ML-r2SCAN+rVV10 with HSE06 band edges predicts that the I-42d AgAlTe₂(110)/Fddd Sc₂Te₃(001) heterojunction has a valence-band edge of AgAlTe₂ above that of Sc₂Te₃ of -0.60 eV.
ML-r2SCAN+rVV10 with HSE06 band edges predicts that the P6₃mc CdSe(11-20)/F-43m GaAs(100) heterojunction has a valence-band edge of CdSe above that of GaAs of -0.81 eV.
ML-r2SCAN+rVV10 with HSE06 band edges predicts that Cmcm Ta3N5(001) on Pnma ScInO3(110) has a valence-band edge of Ta₃N₅ above that of ScInO₃ of 1.64 eV.
ML-r2SCAN+rVV10 with HSE06 band edges predicts that the Pnma BaCu₂Se₂(101)/Pcca BiGaO₃(001) heterojunction has a valence-band edge of BaCu₂Se₂ above that of BiGaO₃ of 2.09 eV.
ML-r2SCAN+rVV10 with HSE06 band edges predicts that F-43m CdSe(110) on P42/mnm SnO2(110), fit 3 has a valence-band edge of CdSe above that of SnO₂ of 2.13 eV.
ML-r2SCAN+rVV10 with HSE06 band edges predicts that the Fm-3m Xe(110)/Fm-3m Rb₂SnCl₆(100) heterojunction has a valence-band edge of Xe above that of Rb₂SnCl₆ of -1.11 eV.
ML-r2SCAN+rVV10 with HSE06 band edges predicts that Imma Zn2SnO4(100) [spinel (110)] on I-42d SiO2(110) has a valence-band edge of Zn₂SnO₄ above that of SiO₂ of 1.79 eV.
ML-r2SCAN+rVV10 with HSE06 band edges gives P-4m2 AlInAs2(100) [zincblende (110)] on P4/nmm PrSF(001) (remark: 4f levels left out) a valence-band edge of AlInAs₂ above that of PrSF of 1.93 eV.
ML-r2SCAN+rVV10 with HSE06 band edges gives I4/mmm OsAl2(001) on Fm-3m SrO(100) a valence-band edge of OsAl₂ above that of SrO of 3.61 eV.
ML-r2SCAN+rVV10 with HSE06 band edges gives the Fm-3m CaTe(100)/R-3m Bi₂Te₃(0001) heterojunction a valence-band edge of CaTe above that of Bi₂Te₃ of 0.59 eV.
ML-r2SCAN+rVV10 with HSE06 band edges predicts that the Fd-3m Ge(100)/P-6m2 GaSe(0001) heterojunction has a valence-band edge of Ge above that of GaSe of 1.18 eV.
ML-r2SCAN+rVV10 with HSE06 band edges gives the P6₁ In₂Se₃(10-10)/I-42d CuInS₂(110) heterojunction a valence-band edge of In₂Se₃ above that of CuInS₂ of -0.53 eV.